lead magnesium vanadium oxide (PbMg3V16O36) in I4 / ML-r2SCAN+U shifted to the HSE06 gap / Abbe number Vd 14.0
thallium fluoride (TlF3) in P321, at 300 K / ML-r2SCAN meta-GGA / phonon frequency below which 90% of the heat is carried 156 cm-1